Estimates from a network trained on simulations for possibly hypothetical materials.

Calculations on Y3NiSiS7 (P63) with ML-r2SCAN yield a birefringence of 0.030.